Crystal  Theory  Schottky barrier Φ_n [eV]
film of Cu(111) on ScPO₄(100)  ML-r2SCAN+rVV10 with HSE06 band edges  2.10
film of Sn(100) on LaGaO₃(120)  ML-r2SCAN+rVV10 with HSE06 band edges  2.04
film of Ta(110) on Li₂SiO₃(100)  ML-r2SCAN+rVV10 with HSE06 band edges  2.06
film of Re(0001) on MgCO₃(10−14)  ML-r2SCAN+rVV10 with HSE06 band edges  2.61
film of Mg(0001) on ZnAl₂O₄(001)  ML-r2SCAN+rVV10 with HSE06 band edges  1.46
film of Sr(111) on Ta₂O₅(110)  ML-r2SCAN+rVV10 with HSE06 band edges  0.55
film of V(110) on Li₂O(110)  ML-r2SCAN+rVV10 with HSE06 band edges  2.40
film of Au(111) on ThO₂(110)  ML-r2SCAN+rVV10 with HSE06 band edges  4.31